## amorphous B₀.₈₅Sr₀.₁₅O₁.₀₇₂N₀.₂₃₅
ML-r²SCAN+rVV10 results
remark: a learned potential made the glass
Young modulus: 54 GPa

## amorphous 40.7Ga₂O₃–51.9SiO₂–7.4Y₂O₃ (mol%)
ML-r²SCAN+rVV10 results
remark: a learned potential made the glass
Young modulus: 87 GPa

## amorphous 70.6TeO₂–22.5TiO₂–4.8Nb₂O₅–2.1Bi₂O₃ (mol%)
ML-r²SCAN+rVV10 results
remark: a learned potential made the glass
Young modulus: 55 GPa

## amorphous In10Ge6S77Te7
ML-r²SCAN+rVV10 results
remark: a learned potential made the glass
Young modulus: 16.9 GPa

## amorphous Cu₄₄Hf₂₃P₁₃Ni₂₀
ML-r2SCAN results
remark: a learned potential made the glass; the modulus is about 15% above a fully relaxed glass's
Young modulus: 113 GPa

## amorphous Zr₁₆As₉Se₇₅
ML-r²SCAN+rVV10 results
remark: a learned potential made the glass
Young modulus: 20.3 GPa

## amorphous 73SiO₂–14SrO–13TiO₂ (mol%)
ML-r²SCAN+rVV10 results
remark: a learned potential made the glass
Young modulus: 64 GPa

## amorphous Fe₈₂B₁₅P₃
ML-r2SCAN results
remark: a learned potential made the glass; the modulus is about 15% above a fully relaxed glass's
Young modulus: 163 GPa

## amorphous 51.7Ta₂O₅–20.7Bi₂O₃–27.6TiO₂ (mol%)
ML-r²SCAN+rVV10 results
remark: a learned potential made the glass
Young modulus: 83 GPa

## amorphous 35.3Y₂O₃–32.8Al₂O₃–31.9HfO₂ (mol%)
ML-r²SCAN+rVV10 results
remark: a learned potential made the glass
Young modulus: 129 GPa

## amorphous Mg70W13Ge13S4 oxide
ML-r²SCAN+rVV10 results
remark: a learned potential made the glass
Young modulus: 100 GPa

## amorphous B₀.₅Al₀.₄₃Si₀.₀₇O₀.₈₄₉N₀.₄₅₇
ML-r²SCAN+rVV10 results
remark: a learned potential made the glass
Young modulus: 121 GPa

## amorphous 82.1ZnO–12.6MgO–5.3Ga₂O₃ (mol%)
ML-r²SCAN+rVV10 results
remark: a learned potential made the glass
Young modulus: 93 GPa

## amorphous Si₀.₅₉B₀.₃₅Al₀.₀₆O₁.₁₉₇N₀.₃₉₉
ML-r²SCAN+rVV10 results
remark: a learned potential made the glass
Young modulus: 81 GPa

## amorphous Pb₂₂Sb₃₄S₂₆Se₁₈
ML-r²SCAN+rVV10 results
remark: a learned potential made the glass
Young modulus: 24.5 GPa

## amorphous 46.7BaO–42.2HfO₂–11.1In₂O₃ (mol%)
ML-r²SCAN+rVV10 results
remark: a learned potential made the glass
Young modulus: 69 GPa

## amorphous 52.2SnO₂–36.7ZnO–11.1In₂O₃ (mol%)
ML-r²SCAN+rVV10 results
remark: a learned potential made the glass
Young modulus: 116 GPa

## amorphous 63.3CaO–13Ta₂O₅–23.7HfO₂ (mol%)
ML-r²SCAN+rVV10 results
remark: a learned potential made the glass
Young modulus: 90 GPa

## amorphous Hf37Ta24Si21Zr18 oxide
ML-r²SCAN+rVV10 results
remark: a learned potential made the glass
Young modulus: 107 GPa

## amorphous 43.3Ta₂O₅–50.7TiO₂–6Nb₂O₅ (mol%)
ML-r²SCAN+rVV10 results
remark: a learned potential made the glass
Young modulus: 96 GPa

## amorphous Hf72Si19Zr9 oxynitride with 51% N
ML-r²SCAN+rVV10 results
remark: a learned potential made the glass
Young modulus: 159 GPa

## amorphous 49PbO–33SiO₂–18SnO₂ (mol%)
ML-r²SCAN+rVV10 results
remark: a learned potential made the glass
Young modulus: 45.8 GPa

## amorphous Sb₇S₄₀Bi₅₃
ML-r²SCAN+rVV10 results
remark: a learned potential made the glass
Young modulus: 26.1 GPa

## amorphous Si₀.₄₃Al₀.₃Zr₀.₂₇O₀.₉₂₅N₀.₆₁₇
ML-r²SCAN+rVV10 results
remark: a learned potential made the glass
Young modulus: 149 GPa